Machine-learning estimates, not calculations

surrogate hybrid DFT (HSE06) gives N on O's site next to P on O's site in HfO2 (space group Pca21) (remark: shallow levels aren't counted) a transition level above valence band (0/-2) of 3.32 eV.